# Machine-learning estimates (not simulated directly)

Q: What does ML-HSE give for triclinic C<sub>12</sub>H<sub>13</sub>NO<sub>6</sub> [P-1]?
A: The estimated band gap is 3.45 eV.

Q: What does ML-HSE give for trigonal Ca<sub>2</sub>Li<sub>2</sub>Mo<sub>2</sub>O<sub>9</sub> [P-3c1]?
A: The estimated band gap is 4.33 eV.

Q: What does ML-HSE give for triclinic Ag<sub>2</sub>MgO<sub>4</sub>Si [P1]?
A: The estimated band gap is 2.28 eV.

Task: estimate the ML-GW (G0W0 from r²SCAN) result for C18Te2Cl10 [P-1].
Answer: estimated band gap 1.94 eV

Task: estimate the ML-HSE result for ScMoO4F [C2/m].
Answer: estimated band gap 5.22 eV

Task: estimate the ML-HSE result for monoclinic LiS<sub>3</sub>SrY [P2<sub>1</sub>/m].
Answer: estimated band gap 2.74 eV

Q: What does ML-DD-RSH-CAM with spin-orbit coupling give for MnRhZr2Ge2 [P-4m2]?
A: The estimated band gap is 0.60 eV.

Task: estimate the ML-HSE result for Rb2SrO2 [P212121].
Answer: estimated band gap 3.08 eV